Estimated by a model fitted to DFT

ZnSe, C–Cr defect pair (C_{Se}–Crᵢ)
functional: surrogate HSE06
binding energy of the complex for C_{Se} (q = 0) + Crᵢ (q = +2) → (C_{Se}–Crᵢ) (q = +2) (positive = bound): 1.21 eV

4H-SiC, Si-vacancy-assisted migration of Si-site In, 1- charge state
functional: ML-r2SCAN
migration barrier: 4.79 eV

ZrO2 (P42/nmc), Zn migration by the interstitial mechanism, tetragonal, charge 0
functional: ML-predicted r2SCAN
migration barrier: 1.28 eV

InP, F–Ti defect pair (F_{P}–Ti_{In})
functional: ML-predicted HSE06
binding energy of the complex for p-type limit, E_F = E_v (positive = bound): -0.28 eV

AlN, Be–H defect pair (Beᵢ–Hᵢ)
functional: ML-HSE06
remark: shallow levels aren't counted
(+1/-1) defect level below the bottom of the conduction band: 0.83 eV

InGaZnO₄ (P2/m), Sc–W defect pair (Sc_{Ga}–W_{In}), an ordered alloy
functional: estimated HSE06
remark: shallow levels aren't counted
(+2/+1) defect level above the top of the valence band: 2.6 eV

bulk 2H-WS₂, migration of the As interstitial, 3+ charge state
functional: ML-estimated r2SCAN
migration barrier: 1.57 eV

monoclinic HfO2 (P21/c), Ba on Hf's site next to interstitial O
functional: ML-HSE06
remark: shallow levels aren't counted
(-2/-4) defect level above the top of the valence band: 2.95 eV

rutile GeO2 (P42/mnm), F on O's site next to I on O's site
functional: ML-predicted HSE06
binding energy of the complex for F_{O} (q = +1) + I_{O} (q = +2) → (F_{O}–I_{O}) (q = +3) (positive = bound): -0.32 eV

zinc-blende ZnS (F4̄3m), C–C defect pair (Cᵢ–Cᵢ)
functional: estimated HSE06
remark: shallow levels aren't counted
(0/-1) defect level above the top of the valence band: 2.83 eV

β-Ga2O3 (C2/m), Br on O's site next to Cl on O's site
functional: ML-predicted HSE06
binding energy of the complex for neutral defects (positive = bound): -0.29 eV

β-Si₃N₄, N-vacancy-assisted migration of N-site Br, 1+ charge state
functional: ML-estimated HSE06
migration barrier: 5.05 eV

ZrSiO₄ (I4₁/amd), Si–vacancy defect pair (Si_{Zr}–Va_{Zr})
functional: estimated HSE06
remark: shallow levels aren't counted
(0/-2) defect level above the top of the valence band: 1.61 eV

Si, migration of the Sc interstitial, neutral charge state
functional: estimated HSE06
migration barrier: 1.93 eV

zircon-type HfSiO₄, Al–Y defect pair (Al_{Si}–Y_{Si})
functional: ML-estimated HSE06
remark: shallow levels aren't counted
(-1/-2) defect level above the top of the valence band: 1.62 eV

BeO (P63mc), Ti migration by the vacancy mechanism, wurtzite, on Be's site, paired with a vacancy of Be, charge 0
functional: ML-r2SCAN
migration barrier: 2.4 eV

GaAs, Mn–H defect pair (Mn_{Ga}–Hᵢ)
functional: ML-HSE06
binding energy of the complex for Mn_{Ga} (q = -1) + Hᵢ (q = -1) → (Mn_{Ga}–Hᵢ) (q = -2) (positive = bound): -0.05 eV

alpha-quartz SiO2 (P3221), Mg on Si's site next to a vacancy of Si
functional: ML-estimated HSE06
binding energy of the complex for Mg_{Si} (q = -2) + Va_{Si} (q = 0) → (Mg_{Si}–Va_{Si}) (q = -2) (positive = bound): 2.12 eV

GaSb, migration of the Be interstitial, 2+ charge state
functional: ML-r2SCAN
migration barrier: 0.48 eV

rhombohedral perovskite LaAlO₃, Li–F defect pair (Li_{La}–Fᵢ)
functional: ML-estimated HSE06
binding energy of the complex for neutral defects (positive = bound): 1.86 eV

Cu2O (Pn-3m), N migration by the interstitial mechanism, cuprite, charge -3
functional: ML-r2SCAN
migration barrier: 1.04 eV

bixbyite Sc₂O₃, Hf–F defect pair (Hf_{Sc}–Fᵢ)
functional: ML-estimated HSE06
binding energy of the complex for Hf_{Sc} (q = +1) + Fᵢ (q = +1) → (Hf_{Sc}–Fᵢ) (q = +2) (positive = bound): -0.27 eV

fluorite-type CaF₂, Ca-vacancy-assisted migration of Ca-site Sn, 2- charge state
functional: surrogate r2SCAN
migration barrier: 2.06 eV

alpha-Al2O3 (R-3c), Br on O's site next to interstitial H
functional: ML-predicted HSE06
binding energy of the complex for neutral defects (positive = bound): 3.84 eV

wurtzite ZnO (P63mc), Al on Zn's site next to S on O's site
functional: ML-HSE06
binding energy of the complex for Al_{Zn} (q = +1) + S_{O} (q = 0) → (Al_{Zn}–S_{O}) (q = +1) (positive = bound): -0.33 eV

GaP, vacancy–Ga defect pair (Va_{P}–Gaᵢ)
functional: ML-estimated HSE06
remark: shallow levels aren't counted
(+1/0) defect level above the top of the valence band: 0.85 eV

GaN, Al–Si defect pair (Al_{Ga}–Si_{N})
functional: surrogate HSE06
binding energy of the complex for Al_{Ga} (q = 0) + Si_{N} (q = +1) → (Al_{Ga}–Si_{N}) (q = +1) (positive = bound): -0.13 eV

ordered zinc-blende InGaAs₂, migration of the Ru interstitial, 2+ charge state
functional: surrogate r2SCAN
migration barrier: 0.98 eV

zinc-blende BN, B-vacancy-assisted migration of B-site Y, 3- charge state
functional: estimated r2SCAN
migration barrier: 3.69 eV

Al, Al-vacancy-assisted migration of Al-site B
functional: surrogate r2SCAN
migration barrier: 1.26 eV

diamond-cubic Ge (Fd-3m), Ga on Ge's site next to Zn on Ge's site
functional: ML-predicted HSE06
binding energy of the complex for Ga_{Ge} (q = -1) + Zn_{Ge} (q = -2) + 2 h⁺ → (Ga_{Ge}–Zn_{Ge}) (q = -1) (positive = bound): -0.11 eV

2H-MoS₂, Hf–Re defect pair (Hf_{Mo}–Re_{Mo})
functional: surrogate HSE06
remark: shallow levels aren't counted
(0/-1) defect level above the top of the valence band: 0.2 eV